Tl3VO4 (10-10) (P63, hexagonal), from the bulk band edges | ML-r2SCAN meta-GGA | ionization potential: 5.60 eV
ScIn(SbO4)2 (I-4m2), (100) surface, from the bulk band edges | ML-r2SCAN meta-GGA | ionization potential: 8.02 eV
GaBO3 (10-14) (R-3c, rhombohedral), from the bulk band edges | ML-r2SCAN meta-GGA | ionization potential: 8.54 eV
Sr2Cu(SeO3)3 (1-10) (P-1, triclinic), from the bulk band edges | ML-r²SCAN+U | ionization potential: 6.09 eV
BaDyCuTe3 (041) (Cmcm, orthorhombic), from the bulk band edges | ML-r²SCAN+rVV10 (remark: 4f levels left out) | ionization potential: 4.84 eV
Bi3ZnAlS7 (10-10) (P63, hexagonal), from the bulk band edges | ML-r2SCAN meta-GGA | ionization potential: 6.02 eV
Zn2Zr3O8 (100) (C2/m, monoclinic), from the bulk band edges | ML-r2SCAN meta-GGA | ionization potential: 6.83 eV
ordered BeS0.5Se0.5 (112) (P-4m2, tetragonal), from the bulk band edges | ML-r2SCAN meta-GGA | ionization potential: 6.27 eV
SrTaF7 (010) (P21/m, monoclinic), from the bulk band edges | ML-HSE06 hybrid DFT | ionization potential: 11.01 eV
K2Pd3HfSe6 (01-18) (R-3m, rhombohedral), from the bulk band edges | ML-r2SCAN meta-GGA | ionization potential: 5.11 eV
InAlTe5 (010) (Cmc21, orthorhombic), from the bulk band edges | ML-r²SCAN+rVV10 | ionization potential: 5.15 eV
K2NaTiF6 (Immm), (012) surface, from the bulk band edges | ML-r2SCAN meta-GGA | ionization potential: 3.10 eV
Ca3VO6 (010) (P21/c, monoclinic), from the bulk band edges | ML-HSE06 hybrid DFT | ionization potential: 6.85 eV
Al2S3 (10-11) (R-3c, rhombohedral), from the bulk band edges | ML-HSE06 hybrid DFT | ionization potential: 7.77 eV
C6H16Ag2Cl4O2 (110) (P21/c, monoclinic), from the bulk band edges | ML-r²SCAN+rVV10 | ionization potential: 6.42 eV
SrPtP2O7 (P21/c), (100) surface, from the bulk band edges | ML-HSE06 hybrid DFT | ionization potential: 5.74 eV
Sr2TiO4 (103) (P21/c, monoclinic), from the bulk band edges | ML-r2SCAN meta-GGA | ionization potential: 5.92 eV
Nd3AgSiSe7 (10-10) (P63, hexagonal), from the bulk band edges | ML-HSE06 hybrid DFT (remark: 4f levels left out) | ionization potential: 5.78 eV
SrF2 (331) (Fm-3m, cubic), from the bulk band edges | ML-r2SCAN meta-GGA | ionization potential: 7.76 eV
Ba3Mn2O7 (I4/mmm), (301) surface, from the bulk band edges | ML-r²SCAN+U | ionization potential: 4.79 eV
Sr3Cu2Fe2O5S2 (101) (I4/mmm, tetragonal), from the bulk band edges | ML-HSE06 hybrid DFT | ionization potential: 4.26 eV
NaReSiO6 (11-1) (P2/c, monoclinic), from the bulk band edges | ML-r²SCAN+rVV10 | ionization potential: 8.07 eV
MgScGaTiO6 (10-11) (R3, rhombohedral), from the bulk band edges | ML-HSE06 hybrid DFT | ionization potential: 7.61 eV
CrP2O7 (11-3) (P21/c, monoclinic), from the bulk band edges | ML-HSE06 hybrid DFT | ionization potential: 9.80 eV
BiGa26N27 (110) (Fm-3m, cubic), from the bulk band edges | ML-r2SCAN meta-GGA | ionization potential: 4.91 eV
AsO(SbO4) (Cc, monoclinic), (33-1) facet, from the bulk band edges | ML-r2SCAN meta-GGA | ionization potential: 9.11 eV
BaSb2O4 (110) (P42/mbc, tetragonal), from the bulk band edges | ML-HSE06 hybrid DFT | ionization potential: 5.60 eV
CsAg3S2 (0001) (P-3m1, trigonal), from the bulk band edges | ML-HSE06 hybrid DFT | ionization potential: 3.94 eV
MgBeTe2 (010) (Pmn21, orthorhombic), from the bulk band edges | ML-HSE06 hybrid DFT | ionization potential: 5.77 eV
Rb4Fe2O5 (P21/c), (010) surface, from the bulk band edges | ML-r²SCAN+U | ionization potential: 3.22 eV
Na2Mn2ZnFe4WO14 (100) (Fm-3m, cubic), from the bulk band edges | ML-r²SCAN+U | ionization potential: 5.05 eV
Ca3ZnO4 (112) (Pmmm, orthorhombic), from the bulk band edges | ML-r2SCAN meta-GGA | ionization potential: 4.34 eV